Estimated by a model fitted to DFT

baddeleyite-type HfO2, substitutional S on the O site adjacent to an extra Ni atom between lattice sites / ML-estimated HSE06 (remark: shallow levels aren't counted) / transition level above valence band (+8/+6): 0.56 eV
wurtzite GaN, fluorine interstitial beside tantalum at a gallium site / ML-HSE06 (remark: shallow levels aren't counted) / transition level above valence band (+1/0): 2.86 eV
α-Al2O3, Be_Al-Zr_Al complex / ML-predicted HSE06 (remark: shallow levels aren't counted) / thermodynamic charge transition level (+1/0) from the valence band: 0.75 eV
α-quartz SiO2, Na interstitial paired with a single H interstitial at nearest-neighbour distance / ML-predicted HSE06 (remark: shallow levels aren't counted) / transition level above valence band (+2/0): 3.68 eV
4H-SiC, extra Fe atom between lattice sites adjacent to substitutional Sn on the Si site / estimated HSE06 (remark: shallow levels aren't counted) / (+2/+1) level measured from the valence band maximum: 0.41 eV
HfZrO4 (space group Pc), Na on the Hf sublattice as a nearest neighbour of one Fe atom in an interstitial position, an ordered alloy / ML-HSE06 (remark: shallow levels aren't counted) / position of the +3/+1 level above the VBM: 0.74 eV